Rough figures, taken from calculations and perturbed at random

approximate HSE06 predicts that Mg on the B sublattice in the first coordination shell of one C atom in place of a host B atom in bulk hexagonal BN (remark: C_B–Mg_B(-2) has rearranged away from the named sites) has a binding energy when E_F lies at the conduction band's bottom of 1.48 eV. approximate HSE06 gives the Zn-on-Si substitution directly beside the Si interstitial in diamond cubic Si in Fd-3m (remark: Zn_Si–Si_i(+2) has rearranged away from the named sites; Zn_Si–Si_i(+1) has rearranged away from the named sites) a transition level below conduction band (+2/+1) of 1.28 eV. approximate HSE06 gives the Li_Zn-H_i pair in cubic ZnSe a thermodynamic charge transition level (0/-2) from the valence band of 2.27 eV. approximate HSE06 predicts that one Al atom in place of a host Hf atom next to Al at a site normally held by Hf in monoclinic HfO2 (remark: the host may rearrange around Al_Hf–Al_Hf(+2); a lower state of Al_Hf–Al_Hf(+2) may be missing; the host may rearrange around Al_Hf(+1)) has a binding energy (Fermi level at the host's own trapped hole's level) of 2.26 eV. approximate HSE06 predicts that C in place of one O atom beside Be on the Ga site in β-Ga2O3 (remark: Be_Ga–C_O(+5) has rearranged away from the named sites; Be_Ga–C_O(+5) may not be converged) has a binding energy (positive if they attract) (Fermi level at mid-gap) of 2.6 eV. approximate HSE06 predicts that the V_N defect in the first coordination shell of Si on the Al sublattice in wurtzite AlN has a binding energy (positive if they attract) (Si_Al(-1) + v_N(-2) → Si_Al–v_N(-3)) of 3.02 eV. approximate HSE06 predicts that interstitial H beside Ga at an Al site in θ-Al2O3 has a binding energy (positive if they attract) (Fermi level at the conduction band's bottom) of -0.11 eV. approximate HSE06 predicts that a vacancy of S next to a vacancy of S in zinc-blende ZnS in F-43m has a transition level above valence band (0/-2) of 2.78 eV. approximate HSE06 predicts that the H interstitial as a nearest neighbour of one Ga atom in place of a host Mg atom in rock-salt MgO has a transition level for +2/0 relative to the VBM of 3.72 eV. approximate HSE06 gives C migration by the interstitial mechanism in ZrO2 in P21/c (monoclinic, charge -2) a kinetic barrier to long-range diffusion (within the (1 0 0) plane) of 2.07 eV. approximate r2SCAN predicts that N_O + V_O complex with charge -1 in SnO in P4/nmm (tetragonal) (remark: In r2SCAN, at the highest saddle, a mostly filled level lies 0.15 eV above the host's conduction edge, so with that method's gap the defect may not hold this charge there) has a migration energy (within the (0 0 1) plane) of 1.67 eV. approximate HSE06 gives a single N atom replacing O and a single F atom replacing O side by side in cubic Y2O3 in Ia-3 a binding energy (positive if they attract) (Fermi level at the conduction band's bottom) of -0.1 eV. approximate HSE06 gives F on O's site next to a vacancy of O in α-quartz SiO2 in P3221 (remark: F_O–v_O(+3) may not be converged) an equilibrium binding energy at the valence band's top of -0.46 eV. approximate HSE06 gives C on Si's site next to P on Ge's site in SiGe, ordered as zinc blende (the real alloy is random) (remark: C_Si–P_Ge(0) can rearrange into a lower defect; C_Si(0) can rearrange into a lower defect) a binding energy of the neutral pair of 0.26 eV. approximate r2SCAN gives N interstitial, q = -3 in zircon, ZrSiO4 a migration energy (in all three dimensions) of 1.28 eV. approximate HSE06 predicts that a single C atom replacing Ga next to a single S atom replacing N in wurtzite GaN (remark: the host may rearrange around C_Ga–S_N(0)) has a binding energy when E_F lies at the conduction band's bottom of 1.11 eV. approximate HSE06 gives the nearest-neighbour configuration of Zn occupying one Sn site and Sb on the Sn sublattice in tetragonal rutile SnO2 a binding energy (positive if they attract) (Sb_Sn(+1) + Zn_Sn(+1) → Sb_Sn–Zn_Sn(+2)) of -0.41 eV. approximate HSE06 predicts that the H_i-H_i pair in tetragonal SrTiO3 in I4/mcm (remark: sensitive to the host's soft mode; the perfect host can distort, which the reference lacks) has a binding energy at E_F = mid-gap of 0.51 eV. approximate r2SCAN predicts that Se migration by the vacancy mechanism in WS2 in P63/mmc (bulk 2H, on S's site, paired with a vacancy of S, charge 0) (remark: At the highest saddle the closed shell isn't the lowest electronic state; If the spin changes on the way, to 2 unpaired electrons, the barrier in r2SCAN could be as low as 3.18 eV; If the spin changes on the way, to 2 unpaired electrons, the barrier in HSE06 could be as low as 3.23 eV) has a migration barrier (within the (0 0 1) plane) of 3.12 eV. approximate HSE06 predicts that P on Si's site next to interstitial H in hafnon (HfSiO4) (remark: the host may rearrange around P_Si–H_i(-6); some electrons of P_Si–H_i(-6) may be the host's own; P_Si–H_i(-6) may not be converged; some electrons of P_Si(-5) may be the host's own; P_Si(-5) may not be converged) has a fixed-charge binding energy for P_Si(-5) + H_i(-1) → P_Si–H_i(-6) of -0.37 eV. approximate HSE06 gives a complex of the In-on-Ga substitution and the H_i defect at nearest-neighbour separation in zinc-blende GaAs a binding energy evaluated at the conduction band's bottom of -0.04 eV. approximate HSE06 gives Cl at a site normally held by O with Mg occupying one Cu site as its nearest neighbour in cuprite Cu2O (remark: Cl_O–Mg_Cu(0) can rearrange into a lower defect; Cl_O–Mg_Cu can rearrange into a lower defect) a transition level above valence band (0/-1) of 1.37 eV. approximate HSE06 predicts that Al on Ga's site next to N on O's site in InGaZnO4 in P2/m (an ordered alloy) (remark: Al_Ga–N_O(+5) may not be converged; Al_Ga–N_O(+4) has rearranged away from the named sites; Al_Ga–N_O(+4) may not be converged) has a ε(+5/+4) referenced to the valence band edge of -0.05 eV. approximate r2SCAN predicts that Zn atom at an interstitial site carrying total charge +2 in LiTaO3 in R3c (rhombohedral) has a migration enthalpy (within the (0 0 1) plane) of 1.58 eV. approximate HSE06 predicts that a nearest-neighbor pair of Y substituting for Ti and substitutional Nb on the Ti sublattice in anatase TiO2 has a binding energy of the +1 complex of 0.05 eV. approximate HSE06 gives the N-on-C substitution next to Al substituting for Si in 4H-SiC a neutral-state association energy of 4.12 eV. approximate HSE06 predicts that a complex of an empty Al lattice site and C substituting for As at nearest-neighbour separation in zinc-blende AlAs (remark: C_As–v_Al can rearrange into a lower defect; v_Al can rearrange into a lower defect) has a binding energy (positive if they attract) (C_As(-1) + v_Al(0) → C_As–v_Al(-1)) of -0.26 eV. approximate HSE06 gives Sr on La's site next to Sr on La's site in rhombohedral LaAlO3 (remark: the host may rearrange around Sr_La–Sr_La(+1)) a ε(+1/0) referenced to the valence band edge of -0.2 eV. approximate HSE06 gives Mg replacing a C atom in cubic diamond (C) a -1/-2 charge-state transition energy above the VBM of 2.44 eV. approximate HSE06 gives Hf on La's site next to a vacancy of O in hexagonal La2O3 a complex binding energy, Hf_La(+1) + v_O(+1) → Hf_La–v_O(+2) of 0.21 eV. approximate HSE06 predicts that a single Mo atom replacing In in the first coordination shell of Ga at a site normally held by In in bixbyite In2O3 in Ia-3 has a complex binding energy with E_F at the host's own trapped hole's level of -0.08 eV. approximate HSE06 predicts that a complex of carbon replacing an oxygen atom and tantalum at a hafnium site in Hf0.5Zr0.5O2 in hafnia's polar orthorhombic form, with Hf and Zr in alternate (001) planes (remark: the host may rearrange around C_O–Ta_Hf(+7); C_O–Ta_Hf(+7) may not be converged) has a location of ε(+7/+3) above the valence band edge of 2.18 eV.